These calculated values have been blurred a little, so none is exact.

The short answer is that the approximate PBE0 Eb for (N_{O}–W_{In})^+ formed from N_{O}^- + W_{In}^2+ (positive if bound) for the nitrogen-tungsten pair (N_{O}–W_{In}) in monoclinic indium gallium zinc oxide InGaZnO4 (P2/m, No. 10, compositionally ordered alloy) is 1.3 eV.
Based on approximate HSE06, the Eb for (C_{Si}–F_{C})^+ formed from C_{Si}^0 + F_{C}^+ (positive if bound) for the carbon-fluorine pair (C_{Si}–F_{C}) in 4H-SiC (P6_3mc, No. 186) is estimated at about 1.42 eV.
Estimated Ev(SiGe) - Ev(BaO2) for a SiGe (110)/barium peroxide (001) heterostructure (approximate r²SCAN+rVV10 with HSE06 band edges): 1.3 eV.
Modelling the fluorine-fluorine pair (F_{O}–F_{O}) in alpha-Al2O3 (R-3c, No. 167) with approximate PBE0, one finds that the Eb for (F_{O}–F_{O})^2+ formed from F_{O}^+ + F_{O}^+ (positive if bound) is about -0.1 eV.
Approximate HSE06 Eb for neutral defects (positive if bound) for Na on Zn's site next to Na on Zn's site in wurtzite ZnO (P63mc) (remark: a level of Na_Zn may be missing): about 0.33 eV.
For Cu_i at the Si0.75Ge0.25/Si(001) heterointerface (1.69 x 10^14 cm^-2) (remark: the alloy is an ordered stand-in), the segregation energy from bulk Si at the approximate HSE06 level of theory is about 0.0 eV.
The approximate HSE06 data give the (−/0) CTL below the CBM for the carbon-nitrogen pair (C_{O}–N_{O}) in monoclinic ordered Hf0.5Zr0.5O2 (Pc, No. 7, compositionally ordered alloy) (remark: a level of C_O–N_O may be missing) as 2.15 eV.
The approximate r2SCAN number for the energy at the top of the highest solute-atom jump of the nitrogen–vacancy pair moving on the sulfur sublattice in bulk 2H-MoS2 (1+ charge state) (remark: In r2SCAN, at the highest saddle, a mostly empty level lies below the host's valence edge, so the defect may not quite hold this charge there) is about 3.25 eV.
Estimated lowest energy found at a separation of 4.52 Å relative to the nearest-neighbor pair (charge state -2) for Al on Zr's site next to N on O's site in monoclinic ZrO2 (P21/c) (approximate r2SCAN): about -0.3 eV.
Checked the approximate r2SCAN E_seg at the most stable site for sulfur in aluminum at 600 K and got about -1.25 eV.
We report the approximate HSE06 + spin-orbit coupling Ev(InAs0.8125P0.1875) - Ev(In0.875Ga0.125As) for the junction between InAs1−xPx (x = 0.1875) and InxGa1−xAs (x = 0.875) on a (001) GaSb substrate as -0.24 eV.
The work per unit area to separate the interface without relaxation obtained with approximate r2SCAN for amorphous alumina with a crystalline NbW metal gate, interfacial oxygen 7 nm⁻² (remark: a learned potential made the glass) is 1.2 J m⁻².
For reference, the approximate HSE06 (VASP, unrelaxed) energy change on segregation from the bulk for the Sb-for-Si substitution at plane 4, site 3 (4-fold coordinated by Si) in a-Ni0.50Si0.50-on-Si contact sample 4 is about -0.78 eV.
